Output of a DFT surrogate for known or invented materials:

ML-r2SCAN with hybrid band edges run on monolayer WS2/amorphous Si0.7Zr0.3O1.45P0.36 interface (remark: a learned potential made the glass; this method failed a lab check) finished: barrier height for electrons going from WS2 to Si0.7Zr0.3O1.45P0.36 = 1.76 eV
ML-r2SCAN+rVV10 run on Sb (R-3m), dilute Mn solute finished: impurity solution energy relative to its pure element = 0.63 eV
ML-r2SCAN+rVV10 run on amorphous Zn25Ge15Nb60 (remark: a learned potential made the glass) finished: formation energy = -0.10 eV per atom
ML-r2SCAN with HSE06's shift run on amorphous 79.1TiO2–13Nb2O5–7.9ZnO (mol%) (remark: a learned potential made the glass; this method failed a lab check) finished: predicted band gap energy by the Tauc method = 4.05 eV
ML-r2SCAN run on monoclinic ordered Rb0.5Na0.5NO3 (C2/m, monoclinic) finished: me* = 3.9 m₀
ML-r2SCAN run on LiBaSrBiSe (P63mc) finished: low-frequency dielectric constant = 15.0
ML-r2SCAN run on a-Ge50As13Ag8S29 (remark: a learned potential made the glass) finished: static dielectric constant ε0 = 23.1
an ML model of the study of adsorption in HSE06+D4 (starting from r2SCAN's structures) run on Ba6PdPtAu (P-31c), (10-12) surface finished: energy change on nitrogen adsorption using the HSE06 hybrid functional with Grimme's D4 dispersion = -0.40 eV
ML-r2SCAN run on orthorhombic Sr3Ti3Sn (Cmcm, orthorhombic) finished: incompressibility = 35.3 GPa
ML-r2SCAN run on cubic Ca4SnGa12 (Im-3m, cubic) finished: unscreened plasma frequency = 5.09 eV
ML-r2SCAN run on trigonal ordered In0.75Ga0.25As0.5P0.5(0001) surface (P3m1, trigonal) finished: ionization potential = 5.15 eV
ML-r2SCAN+rVV10 run on CoAl2O4(110) (Fd-3m) covered by HoMg(100) (Pm-3m) (remark: this method failed a lab check) finished: work per unit area to separate the interface into two free surfaces = 2.81 J/m2
ML-r2SCAN+rVV10 run on rhombohedral Ca3Pm3BiSnN2(11-20) surface (R-3m, rhombohedral) finished: work function Φ = 2.26 eV
ML-r2SCAN with HSE06 band edges run on Ta2Si/InAlAs2(001) metal-semiconductor junction (remark: this method failed a lab check) finished: n-type Schottky barrier height = 0.56 eV
ML-r2SCAN+rVV10 with HSE06 band edges run on monolayer Bi2Se3/Ag(111) interface (remark: this method failed a lab check) finished: n-type Schottky barrier height = -0.89 eV
ML-HSE06 run on HfTiO4 (I41/a), Ni on Hf's site (remark: further charges may be stable) finished: acceptor ionization energy (0/-) = 0.63 eV
ML-PBEsol run on hexagonal Ti4GeB2N2 (P-6m2, hexagonal) finished: ρ(300 K) = 19.8 μΩ·cm
ML-r2SCAN+rVV10 run on Cu3Au(111) on Sb2O3(100) (valentinite structure) (remark: this method failed a lab check) finished: reversible work per unit area to separate the interface into two free surfaces = 0.48 J/m2
ML-r2SCAN+rVV10 run on triclinic Se16H14Rb2O4S (P-1, triclinic) finished: me* = 1.67 m₀
an ML model of a dielectric-dependent hybrid + spin-orbit coupling run on SrZrO3/KTa0.5Nb0.5O3 heterojunction grown on CaZr0.25Hf0.75O3(001) (remark: this method failed a lab check) finished: barrier height for electrons going from SrZrO3 to KTa0.5Nb0.5O3 = -2.23 eV
ML-r2SCAN with HSE06 band edges run on wurtz-stannite Li2CdSnS4, Mo substitutional on Sn (remark: further charges may be stable) finished: acceptor ionization energy (0/-) = 2.78 eV
ML-r2SCAN+rVV10 run on tetragonal AuInSe2 (I-42m, tetragonal) finished: hole mass = 0.80 m₀
ML-r2SCAN+rVV10 run on Sb(0001) in contact with Hf-terminated SrHfO3(101) (remark: this method failed a lab check) finished: reversible work per unit area to separate the interface into two free surfaces = 0.44 J/m2
ML-r2SCAN+rVV10 run on tetragonal BaGa2Se4 (I422, tetragonal) finished: me* = 0.36 m₀
ML-r2SCAN+rVV10 run on Cd(0001) in contact with NaF(001) (remark: this method failed a lab check) finished: reversible work per unit area to separate the interface into two free surfaces = 0.30 J/m2
ML-r2SCAN with HSE06 band edges run on Sc3In/Si(110) metal-semiconductor junction, with Zr segregation (remark: this method failed a lab check) finished: n-type Schottky barrier height = 0.28 eV
ML-r2SCAN run on amorphous ZrO2 with a crystalline Co3ZrN4 metal gate, with 2 O/nm² at the interface (remark: a learned potential made the glass) finished: rigid work of separation = 3.29 J/m2
ML-r2SCAN+rVV10 run on TiAl(101) in contact with Sn-terminated Zr2SnC(0001) (remark: this method failed a lab check) finished: reversible work per unit area to separate the interface into two free surfaces = 2.70 J/m2
an ML model of a dielectric-dependent hybrid + spin-orbit coupling run on SrSnO3/CaZr0.75Ti0.25O3 heterojunction grown on KNb0.75Sb0.25O3(001) (remark: this method failed a lab check) finished: barrier height for electrons going from SrSnO3 to CaZr0.75Ti0.25O3 = 0.88 eV
ML-r2SCAN+rVV10 run on CuPd(110) on TiO2-ended BaTiO3(001) (cubic perovskite structure) (remark: this method failed a lab check) finished: reversible work per unit area to separate the interface into two free surfaces = 1.48 J/m2
ML-r2SCAN run on cubic Lu3Cu3Sb4 (I-43d, cubic) finished: heat of formation = -0.70 eV per atom
ML-r2SCAN+rVV10 with HSE06 band edges run on NaYS2(0001) (R-3m)/LaCuOS(102) (P4/nmm) interface finished: barrier height for holes going from NaYS2 to LaCuOS = -1.19 eV